Surrogate-model predictions

Compound & Space group & System & Functional & Remark & Result \\
\hline
monoclinic HfO2 & P21/c & As_O substitution next to interstitial potassium & ML-HSE06 & shallow levels aren't counted & transition level above valence band (+2/0) 2.22 eV \\
4H-SiC & - & Mg atom occupying a Si site paired with a Cu_i interstitial & estimated HSE06 & - & binding energy (positive if they attract) (Mg_Si(0) + Cu_i(+1) → Mg_Si–Cu_i(+1)) 0.92 eV \\
monoclinic ZrO2 & - & nearest-neighbor pair of a lithium interstitial and substitutional tantalum on the zirconium sublattice & ML-HSE06 & - & binding energy, neutral complex from neutral partners 0.31 eV \\
diamond-cubic Ge & Fd-3m & S_Ge-C_i complex & estimated HSE06 & - & pair binding energy at total charge +1 1.7 eV \\
diamond cubic Si & Fd-3m & one Pd atom in place of a host Si atom in the first coordination shell of a single Co interstitial & surrogate HSE06 & - & energy gain upon Pd_Si(0) + Co_i(+1) → Pd_Si–Co_i(+1) 0.6 eV \\
bromellite (BeO) & - & Fe on Be's site next to P on O's site & ML-estimated HSE06 & - & reaction energy gain for Fe_Be(0) + P_O(-1) → Fe_Be–P_O(-1) 1.13 eV \\
θ-Al2O3 & - & one Fe atom in an interstitial position as a nearest neighbour of the C_i defect & ML-predicted HSE06 & - & binding energy in the neutral charge state 1.44 eV \\
A-type La2O3 & - & C on O's site next to P on O's site & estimated HSE06 & shallow levels aren't counted & transition level for -1/-3 relative to the VBM 4.21 eV \\
wurtzite AlN & P63mc & Re replacing an Al atom beside Fe in place of one Al atom & ML-HSE06 & - & binding energy for Fe_Al(0) + Re_Al(+1) → Fe_Al–Re_Al(+1) 0.41 eV \\
In0.5Ga0.5As, with In and Ga in alternate (001) planes (the real alloy is mostly random) & - & Zn_int^0 & ML-estimated r2SCAN & - & energy barrier for diffusion (excluding formation) 0.59 eV \\
wurtzite ZnO & P63mc & Re atom occupying a Zn site next to Y at a Zn site & ML-predicted HSE06 & - & binding energy (positive if they attract) (Re_Zn(+1) + Y_Zn(+1) → Re_Zn–Y_Zn(+2)) -0.33 eV \\
bixbyite In2O3 & - & S_O-S_O pair & surrogate HSE06 & - & defect-pair binding energy for S_O(+2) + S_O(+2) → S_O–S_O(+4) -0.2 eV \\